Machine-learning estimates for materials that may not exist

compound, functional, remark, electron barrier [eV]
cubic TiRu(100) on spinel ZnCr2O4(110), ML-r2SCAN+rVV10 with HSE06 band edges, this method failed a lab check, 1.90
orthorhombic Y4C5(100) on tetragonal SnO(001), ML-r2SCAN+rVV10 with HSE06 band edges, this method failed a lab check, -0.24
P-31m Ta2N(10-10) on I4/mmm La2O2Te(102), ML-r2SCAN+rVV10 with HSE06 band edges, this method failed a lab check, 1.04
Fm-3m CoSi2(111) on C2/m Ga4GeO8(20-1), ML-r2SCAN+rVV10 with HSE06 band edges, this method failed a lab check, 0.04
cubic Co2MnSi(110) on cubic BAs(110), ML-r2SCAN+rVV10 with HSE06 band edges, this method failed a lab check, 1.20
monoclinic TaAs2(20-1) on α-Ge3N4(10-10), ML-r2SCAN+rVV10 with HSE06 band edges, this method failed a lab check, 2.01
Pm-3m ScAl3(100) on P42/mnm SnO2(100), ML-r2SCAN+rVV10 with HSE06 band edges, this method failed a lab check, -0.61
NaCl-type NdS(100) on hexagonal MgTe(11-20), ML-r2SCAN+rVV10 with HSE06 band edges, this method failed a lab check; 4f levels left out, 0.83
FeB-type ZrGe(110) on rhombohedral La4Ti3O12(0001), ML-r2SCAN+rVV10 with HSE06 band edges, this method failed a lab check, 0.48
P-3m1 Ni2In3(0001) on F-43m BP(100), ML-r2SCAN+rVV10 with HSE06 band edges, this method failed a lab check, 1.31
"bcc K(110) on ferroelectric orthorhombic HfO2(210), fit 2", ML-r2SCAN+rVV10 with HSE06 band edges, this method failed a lab check, 1.27
orthorhombic IrSi(010) on tetragonal BaZrN2(001), ML-r2SCAN+rVV10 with HSE06 band edges, this method failed a lab check, 0.71